Throughout this document, values are a machine-learned model's estimates of what the named functional would produce, not calculations or measurements. Some random noise has been added.

The estimated HSE06 value of the pairing energy (neutral pair from neutral constituents, positive = bound) for Cu on the Ti site neighboring a Cr interstitial defect in rutile titanium dioxide (P4_2/mnm, tetragonal) is 4.8 eV.
[estimated r²SCAN] The best-site segregation energy for C at a site normally held by Si at the Ir/Si (110) interface (remark: an idealized interface) is -1.3 eV.
Based on estimated r2SCAN+rVV10, the impurity-modified work of separation for an interface holding 7.0e14 H atoms per square centimetre between W (110) and Ta-terminated tungsten carbide-structured TaN (10-12) (remark: this method has passed no lab check, and failed one on pairs that react) is estimated at about 3.8 J m-2.
Question: For Ti at an interstitial site at the Si (111) face beneath a layer of LaSe (remark: an idealized interface), what is the interfacial segregation energy in estimated r²SCAN? Answer: -1.46 eV.
Q: What is the estimated r2SCAN+rVV10 relaxed work of separation (impurity left on the energetically preferred surface) for an overlayer of Ta (110) on AlF3 (01-12) with an amount of F equivalent to 1.00 ML at the buried interface (remark: this method failed a lab check: a work of adhesion's change between two substrates)? A: 1.4 J m-2.
The estimated r²SCAN data give the best-site segregation energy for one Sc atom in an interstitial position at the Ni/Si (100) interface (remark: an idealized interface) as -3.80 eV.
As for Cr_{Ti}-H_{i} in rutile (titanium dioxide), the binding energy (neutral defects, energy cost of separating the pair) with estimated HSE06 comes out at 2.44 eV.
The short answer is that the estimated HSE06 binding energy (positive if they attract) (between neutral defects) for the Re–C complex (Re_Ge–C_Si) in zinc-blende Si₀.₅Ge₀.₅ (chemically ordered alloy) is 0.7 eV.
Question: For the Ag (111)/Ti5Si3 (10-10) boundary decorated with a sheet density of 1.3e15 N atoms per cm² (remark: not checked against measurements), what is the relaxed work of adhesion in estimated r²SCAN? Answer: 0.8 J m-2.
In estimated HSE06, the E$_{b}$ (energy cost of separating the pair) for neutral pair from neutral constituents associated with an interstitial O atom adjacent to an interstitial F atom in zinc-blende SiGe (ordered alloy) is about 0.9 eV.
What does estimated HSE06 give for the binding energy Eb (neutral pair from neutral constituents, isolated defects minus complex) of Cl on F's site next to interstitial F in CaF2 (Fm-3m)? -0.3 eV.
The estimated HSE06 value of the association energy for neutral defects (energy cost of separating the pair) for the (Cuᵢ–As_O) defect complex in α-SnO is about 0.8 eV.
This section concerns a film of RuAl (110) on MoB2 (10-14) with 5.3e14 atoms/cm² of Mg at the interface (remark: not checked against measurements), whose interfacial work of separation (both surfaces relaxed, impurity retained by the one that binds it more strongly) in estimated r²SCAN is 2.0 J m-2.
Estimated relaxed work of separation for the Rh (111)/LiNbO3 (11-20) boundary decorated with 1/3 ML of C (remark: this method failed a lab check: a work of adhesion's change between two substrates) (estimated r2SCAN+rVV10): 0.9 J m-2.
